ML-r²SCAN gives Ti4LaS8 [F-43m] a longitudinal sound speed of 5.35 km/s.
ML-r²SCAN gives VTaGeC [Pmn21] a longitudinal sound speed of 5.94 km/s.
ML-r²SCAN predicts that Ir5Pd3 [P4/mmm] has a longitudinal sound speed of 5.01 km/s.
ML-r²SCAN gives Pd7Sn24Fe16ZnY24 [P-62m] a longitudinal sound speed of 4.51 km/s.
ML-r²SCAN gives ZnRuCoY2 [Imm2] a longitudinal sound speed of 4.50 km/s.
ML-r²SCAN gives Zr9MgSe4N5 [C2/m] a longitudinal sound speed of 6.33 km/s.
ML-r²SCAN gives Au4Zr8CN3 [P-3m1] a longitudinal sound speed of 5.10 km/s.
ML-r²SCAN predicts that CaLaIn [P63/mmc] has a longitudinal sound speed of 3.90 km/s.
ML-r²SCAN gives Ga4RhPd3Y2 [P-4m2] a longitudinal sound speed of 4.41 km/s.
ML-r²SCAN gives Sc2GeTe [P63/mmc] a longitudinal sound speed of 5.10 km/s.
ML-r2SCAN+rVV10 gives Pb4H8Li2O8 [P-1] a longitudinal sound speed of 2.87 km/s.
ML-r²SCAN predicts that AlCoPdTi [F-43m] has a longitudinal sound speed of 6.18 km/s.
ML-r²SCAN predicts that Te2Mo2IrC3 [P-3m1] has a longitudinal sound speed of 4.16 km/s.
ML-r²SCAN gives YMgPt4 [F-43m] a longitudinal sound speed of 4.35 km/s.
ML-r²SCAN predicts that Fe2MoP12 [Pbcn] has a longitudinal sound speed of 8.65 km/s.
ML-r²SCAN predicts that Ag4NiAl9Mn3La2 [Cmmm] has a longitudinal sound speed of 5.25 km/s.